# Machine-learning estimates

We ran ML-HSE06 on amorphous Si0.54Mg0.3Ti0.16O1.7 (remark: a learned potential made the glass) and found that its predicted Eg including tail states is 4.5 eV.
When the (11-3) surface of SrP2 [P21/c] is calculated with ML-r2SCAN, the surface energy is 0.7 J m⁻².
We ran ML-r2SCAN on the (100) surface of TaNi5 [C2/m] and found that its surface energy is 2.6 J m⁻².
When amorphous Ti₂₅.₈Ge₄.₇La₃.₄O₆₆.₁ is calculated with ML-r2SCAN+rVV10 (remark: a learned potential made the glass), the formation energy relative to the pure elements is -3.1 eV atom⁻¹.
We ran ML-r2SCAN+rVV10 on amorphous In34Sb27Ga24Zn15 oxide (remark: a learned potential made the glass) and found that its elastic modulus is 107 GPa.
When ZrAu3 [Pmmn] is calculated with ML-r2SCAN+rVV10, the predicted VBM–CBM gap is 0.0 eV.
We ran ML-r2SCAN on BaLaSbO5 [Pnma] and found that its heat of formation is -2.7 eV atom⁻¹.
When Hf at infinite dilution in Pt [Fm-3m] is calculated with ML-r2SCAN, the E_sol relative to the pure solute element is -4.5 eV.
We ran ML-r2SCAN on LaY3Pd6Rh2 [Cmcm] and found that its heat of formation is -0.8 eV atom⁻¹.
When the (120) surface of ScAlB4 [Pbam] is calculated with ML-r2SCAN, the electron work function is 4.2 eV.
When CaTi6CuH3Ir2 [P4/mmm] is calculated with ML-r2SCAN, the unscreened plasma frequency is 2.8 eV.
When Zr2Ir2Ru [I4/mmm] is calculated with ML-r2SCAN, the rigidity modulus is 80 GPa.
We ran ML-HSE06 on a (210)-oriented surface of BiSbSe3 [Pnma] (from the bulk band edges) and found that its valence band maximum below the vacuum level is 5.6 eV.
We ran ML-r2SCAN on Ti3PtO2 [Fmmm] and found that its bulk modulus B is 206 GPa.
When MgHgNiF6 [Ima2] is calculated with ML-r2SCAN+U, the heat of formation is -2.5 eV atom⁻¹.
When the AlNi–amorphous Al2O3 interface is calculated with ML-r2SCAN (remark: a learned potential made the glass; this method failed a lab check), the gate electrode EWF is 3.9 eV.
When Cs3KAg8I12 [Immm] is calculated with ML-r2SCAN+rVV10, the rigidity modulus is 6 GPa.
When Li4SiSn4Te2O16 [Cmc2_1] is calculated with ML-r2SCAN+rVV10, the bulk modulus B is 102 GPa.
When the (100) surface of Li12TaV2Ga3Sn3Bi6 [P4/mmm] is calculated with ML-r2SCAN+rVV10, the surface energy is 0.7 J m⁻².
We ran ML-RPBE on a (001)-oriented surface of USbTe [P4/nmm] and found that its adsorption energy of CO calculated with the RPBE functional is -0.3 eV.
When Ga2Sn3S9 [I-42d] is calculated with ML-HSE06, the high-frequency relative permittivity is 5.8.
We ran ML-r2SCAN+rVV10 on amorphous La59Al27Hf14 oxide (remark: a learned potential made the glass) and found that its elastic modulus is 94 GPa.
When a (010)-oriented surface of U3Co12Si [Fmm2] is calculated with ML-r2SCAN, the electron work function is 4.1 eV.
We ran ML-r2SCAN+rVV10 on a Ni3Se2(10-11) (R32)/ZnSnF6(01-12) (R-3) stack, coincidence cell 2 (remark: this method failed a lab check) and found that its ideal work of separation (W_sep) is 0.3 J m⁻².